Surrogate-model predictions

formula & functional & remark & ideal work of separation [J m⁻²] \\
\hline
MgI$_{2}$ (0001) [P$\bar{3}$m1]/Sr$_{2}$NI (0001) [R$\bar{3}$m] junction & surrogate r²SCAN+rVV10 & - & 0.14 \\
ScSb (100) [Fm$\bar{3}$m]/PtCoO$_{2}$ (01$\bar{1}$2) [R$\bar{3}$m] junction & surrogate r²SCAN+rVV10 & - & 2.17 \\
Co (0001)/VN (001) & surrogate r²SCAN+rVV10 & this method has passed no lab check, and failed one on pairs that react & 2.88 \\
Ca$_{3}$SiO (100) [Pnma]/CoF$_{2}$ (100) [P4$_{2}$/mnm] junction & surrogate r²SCAN+rVV10 & - & 1.99 \\
CuBSe$_{2}$ (110) [I$\bar{4}$2d]/GaF$_{3}$ (10$\bar{1}$4) [R$\bar{3}$c] junction & surrogate r²SCAN+rVV10 & - & 0.66 \\
Yb (111) [Fm$\bar{3}$m]/Cu$_{6}$Sn$_{5}$ (100) [C2/c] junction & surrogate r²SCAN+rVV10 & - & 2.12 \\
Fm-3m CoSi2(110) on Pnma NaMgF3(001) & surrogate r²SCAN+rVV10 & this method failed a lab check: work of separation & 0.62 \\
Sr$_{2}$Ru$_{3}$O$_{10}$ (100) [C2/m]/Au (111) [Fm$\bar{3}$m] junction & surrogate r²SCAN+rVV10 & - & 0.65 \\
Al$_{5}$C$_{3}$N (0001) [P6$_{3}$/mmc]/AlSb (111)B [F$\bar{4}$3m] junction & surrogate r²SCAN+rVV10 & - & 0.81 \\
Co$_{2}$MnGe (100) [Fm$\bar{3}$m]/LaPt$_{2}$ (100) [Fd$\bar{3}$m] junction & surrogate r²SCAN+rVV10 & - & 3.61 \\
I4/mmm TaNi2(110) on Cmcm La3TaO7(110) & surrogate r²SCAN+rVV10 & this method failed a lab check: work of separation & 1.39 \\
Pnma NiSi(001) on Fm-3m ThO2(111) & surrogate r²SCAN+rVV10 & this method failed a lab check: work of separation & 1.46 \\